Estimated by a model fitted to DFT

compound	space group	system	functional	remark	result
monoclinic HfO2	-	Ti substituting for Hf in the first coordination shell of B on the Hf sublattice	ML-estimated HSE06	-	energy lowering upon pairing, B_Hf(+1) + Ti_Hf(0) → B_Hf–Ti_Hf(+1) 0.45 eV
Ge	Fd-3m	Br atom at an interstitial site in charge state -1, diamond-cubic	ML-predicted r2SCAN	-	kinetic barrier to long-range diffusion 1.03 eV
rutile TiO2	P42/mnm	Fe on Ti's site next to a vacancy of Ti	estimated HSE06	shallow levels aren't counted	transition level above valence band (-1/-4) 1.16 eV
wurtzite AlN	-	Fe on Al's site next to Mg on Al's site	ML-predicted HSE06	shallow levels aren't counted	ε(0/-1) referenced to the valence band edge 1.09 eV